Estimates for ideal, clean interfaces

Calculations on the Pb(111)/YSi(010) interface with ML-predicted r2SCAN+rVV10 (remark: this method has passed no lab check, and failed one on pairs that react) yield an ideal work of separation of 1.35 J m⁻².